Please note that all values here are machine-learned estimates of the indicated method's results, not actual calculations or measurements. Some random noise has been added.

For the Ag3Sn/Si(001) interface with P on a host lattice site (remark: an idealized interface), the dopant segregation energy expected from ML-predicted r2SCAN is about -0.6 eV.
Method: ML-predicted r2SCAN+rVV10; property: work of separation; structure: the Nb(110)/B-ended Ta2B(001) (CuAl2 structure) boundary decorated with 7.5 atoms of F per square nanometre (remark: this method has passed no lab check, and failed one on pairs that react); value: 1.2 J/m².
We consider the Ti interstitial placed at the Ta5Sb4 (relaxed from COD 2008329)-on-Ge(111) interface (remark: an idealized interface), for which the ML-predicted r2SCAN segregation energy (final minus initial energy as the dopant leaves the semiconductor interior for the best interface site) is -2.69 eV.
Applied to Se at a site normally held by Ge and a single Cr interstitial in adjacent positions in the germanium lattice, ML-predicted HSE06 gives the complex binding energy (sum of the two neutral formation energies minus that of the neutral pair) as 1.3 eV.
Density functional theory with ML-predicted HSE06 puts the pair binding strength (energy by which the neutral pair lies below its separate neutral constituents) for Co occupying one Mo site paired with the Fe adatom at nearest-neighbour distance in monolayer MoSe2 at 3.0 eV.
In the ML-predicted HSE06 description of substitutional C on the O site and La at a site normally held by Ce side by side in CeO2 (Fm-3m), the binding energy (cost of moving the two defects far apart, all species neutral) is -0.4 eV.
For Bi occupying one Si site at the boundary between Si(111) and a film of ZrGe (remark: an idealized interface), the interfacial segregation energy at the ML-predicted r2SCAN level of theory is -1.44 eV.
We consider a defect pair in bulk 2H-WSe2 with a single Ru atom replacing W next to a single Ru interstitial, for which the ML-predicted HSE06 neutral binding energy (referenced to the two isolated neutral defects, positive if pairing is favoured) is 1.5 eV.
ML-predicted HSE06 defect-pair binding energy for one B atom in place of a host Hf atom next to a single P atom replacing O in monoclinic HfO2 (remark: all defects neutral): 3.4 eV.
Estimated association energy (energy released on pairing, with all species neutral) for the first-neighbour pair formed by the Nb-on-Mo substitution and a single Si atom replacing Se in monolayer MoSe2 (ML-predicted HSE06): 0.47 eV.
For the Mn_i defect at the plane of contact between Pb (fcc) and Si(001) (remark: an idealized interface), the ML-predicted r2SCAN segregation energy per dopant atom is about -0.8 eV.
If ML-predicted HSE06 is used for Al at an interstitial site directly beside an extra Co atom between lattice sites in rhombohedral LaAlO3, the resulting neutral binding energy (referenced to the two isolated neutral defects, positive if pairing is favoured) is 0.6 eV.
The ML-predicted HSE06 prediction for the pairing energy (isolated neutral defects minus neutral pair, positive if bound) of substitutional Mo on the Zn site and Sr at a site normally held by Zn in adjacent positions in the ZnSe lattice is 1.00 eV.
For the pairing energy (isolated neutral defects minus neutral pair, positive if bound) for one Mo atom in place of a host Hf atom next to Co at a site normally held by Hf in HfO2 (P21/c), the ML-predicted HSE06 value is about 1.9 eV.
The pairwise binding energy obtained with ML-predicted HSE06 for the Au interstitial and the Cl-on-Se substitution in adjacent positions in the ZnSe (F-43m) lattice (remark: all defects neutral) is 1.1 eV.
System: the interface between Sb(0001) and Re-ended ReB2(0001) (rhenium diboride structure) containing 1.0e15 atoms/cm² of Cl (remark: not checked against measurements); functional: ML-predicted r2SCAN; film-substrate work of separation (including relaxation, with the impurity remaining on the surface where it is more stable): about 0.1 J/m2.
Using ML-predicted r2SCAN, we find that the interfacial work of separation (both surfaces relaxed, impurity retained by the one that binds it more strongly) for Ca-ended CaTiO3(010) (orthorhombic perovskite structure) covered first with 0.87 ML of F and then with Ag(111) (remark: not checked against measurements) is 1.4 J/m2.
What does ML-predicted HSE06 give for the pairwise binding energy of the nearest-neighbour configuration of a single Ru interstitial and one W atom in an interstitial position in In2O3 (Ia-3) (remark: all defects neutral)? 1.8 eV.
